Within ML-r2SCAN, melt-quenched amorphous 44Ta2O5·37La2O3·19Y2O3 (remark: a learned potential made the glass) is found to have a static dielectric constant of 21. Within ML-r2SCAN+rVV10, the (201) Ta2Pt3S8 surface (space group Pbam) is found to have a surface energy σ of 0.5 J m⁻². Within ML-r2SCAN, Sr2Ga4CuIr3Pd3Pt6 (space group C2) is found to have a formation enthalpy of -0.6 eV atom⁻¹. Within ML-r2SCAN, the neutral C vacancy (V_C) in Zr4TeC2 (space group P63/mmc) (C-rich growth conditions) is found to have a formation enthalpy of 2.9 eV.